Machine-learning estimates, not calculations

According to estimated r²SCAN, oxygen-vacancy-assisted migration of oxygen-site gallium in bixbyite yttrium oxide (1+ charge state) has a migration barrier of 2.49 eV.
At the estimated r²SCAN level, Mn migration by the interstitial mechanism in TiO2 in P42/mnm (rutile, charge +3) shows a migration barrier of 0.88 eV.
According to ML-HSE06, zirconium-vacancy-assisted migration of zirconium-site beryllium in tetragonal zirconia (6- charge state) has a migration barrier of 2.28 eV.
At the estimated HSE06 level, tungsten diffusing interstitially in diamond-cubic silicon (1+ charge state) shows a migration barrier of 2.17 eV.